Properties predicted by machine learning (not calculations):

With ML-DFT-r2SCAN, we obtain for a V3Ge/In2AsP(001) Schottky junction an interface energy of 0.44 J/m².

Calculations on V_P migration in hexagonal NiSc2P2 [P6_3/mmc] (path: the easiest) with ML-HSE06 on a learned potential's paths yield a migration barrier of 1.99 eV.

With ML-DFT-HSE06, we obtain for triclinic La3Ra4F17 [P1] an estimated band gap of 8.60 eV.

With ML-DFT-r2SCAN, we obtain for a ScAu/6H-SiC(000-1) Schottky junction an interface energy of 1.49 J/m².

Calculations on a-La–Si–Al–Ti–O–N (16.1 at.% La, 14.8 at.% Si, 7.4 at.% Al, 2.9 at.% Ti, 35.3 at.% O and 23.5 at.% N) with ML-DFT-r2SCAN (remark: a learned potential made the glass) yield a formation energy of -2.53 eV/atom.

Calculations on monoclinic Ti5UK13N9O6 [Cm] with ML-r²SCAN, quasi-harmonic to first order yield a mean linear thermal expansion at 300 K by r2SCAN of 14.8 10⁻⁶/K.

With ML-DFT-r2SCAN, we obtain for amorphous Si90Zr10 oxynitride with 27% N (remark: a learned potential made the glass) a static dielectric constant of 6.02.

With ML-r²SCAN+rVV10 with HSE06 band edges, we obtain for Ba(110) on YF3(111) (β-YF3 structure) an electron barrier of 2.20 eV.

With ML-DFT-PBEsol, we obtain for a (131) slab of orthorhombic TiO [Cmcm] a work function of 3.06 eV.

With ML-DFT-HSE06, we obtain for a fluorine vacancy in trigonal Cd3VAl2NbO4F14 [P3_221] (remark: further charges may be stable) a transition level above valence band (0/-1) of 4.96 eV.

Calculations on orthorhombic ordered Rb0.5Li0.5ScO2 [Cmcm] with ML-DFT-r2SCAN yield a hole mass of 3.10 m_e.

With ML-r²SCAN+rVV10, we obtain for amorphous B38Mo35Al27 oxide (remark: a learned potential made the glass) a formation energy of -2.57 eV/atom.

With ML-DFT-r2SCAN, we obtain for LiSrB3S6 [Cc] a hole mass of 3.09 m_e.

With ML-DFT-HSE06, we obtain for Se on As's site in CaCuAs [P63/mmc] (remark: further charges may be stable) a transition level above valence band (+1/0) of 0.44 eV.

With ML-DFT-r2SCAN, we obtain for rhombohedral Bi5Ni5Ba6Rb4O30 [R-3m] a shear modulus of 52 GPa.

Calculations on the (100) surface of Zr2TaTi4N2 [Pnc2] with ML-DFT-r2SCAN yield a surface energy of 2.15 J/m².

With ML-r²SCAN+U, we obtain for monoclinic VMn2LaCa2O9 [P2_1/c] (temperature: 300 K) an isotopically pure lattice thermal conductivity of 3.3 W/(m K).

With ML-DFT-r2SCAN, we obtain for Ra2SrTi3Cu3O12 [I4mm] an estimated band gap of 0.53 eV.

Calculations on chromium substituting for molybdenum in cubic MoZnBa2O6 [Fm-3m] with ML-r²SCAN with HSE06 band edges (remark: further charges may be stable) yield a transition level above valence band (+1/0) of 1.15 eV.

Calculations on monoclinic Pd6Co6Al14Sc9Y3 [Pm] with ML-DFT-r2SCAN yield a plasma frequency of 2.06 eV.

With ML-DFT-r2SCAN, we obtain for orthorhombic Hg2SrTe3 [Cmcm] an energy of formation of -0.72 eV per atom.

With ML-DFT-r2SCAN, we obtain for IrPd3Si2 [Ibam] an estimated band gap of 0.00 eV.

With an ML model of a dielectric-dependent hybrid + SOC, we obtain for β-Al0.5In0.25Ga1.25O3/β-AlIn0.5Ga0.5O3 on β-Al1.25In0.25Ga0.5O3(−201) (remark: this method failed a lab check) a hole barrier from the first layer into the second of -0.09 eV.

With ML-DFT-r2SCAN, we obtain for hexagonal Pb2Pd3Sb [P6_3/mmc] a shear modulus of 28.7 GPa.

Calculations on the PbSe(110)/CaMoO4(001) heterojunction, lattice match 2 with ML-r²SCAN+rVV10 with HSE06 band edges yield a valence offset (film less substrate) of 3.82 eV.

With ML-DFT-HSE06, we obtain for monoclinic VTa3O8 [C2/m] an estimated band gap of 0.44 eV.

Calculations on Fe(110) on KTaO3(110) (cubic perovskite structure) with ML-r²SCAN+rVV10 with HSE06 band edges yield an electron barrier of -0.33 eV.

With ML-DFT-HSE06, we obtain for triclinic C7H14ClNO6 [P-1] an estimated band gap of 5.80 eV.

Calculations on monoclinic Bi4Zn2Al2SrSe12 [P2_1/c] with ML-DFT-r2SCAN yield an estimated band gap of 1.65 eV.

With ML-DFT-HSE06, we obtain for Ir5Zn2I3 [R-3m] an estimated band gap of 0.00 eV.

With ML-DFT-r2SCAN, we obtain for orthorhombic Ac2TaInO6 [Pmn2_1] a hole mass of 1.32 m_e.

With ML-r²SCAN with HSE06 band edges, we obtain for zinc substituting for gallium in Rh2O3(II)-type Ga2O3 (remark: further charges may be stable) a transition level above valence band (0/-1) of 1.39 eV.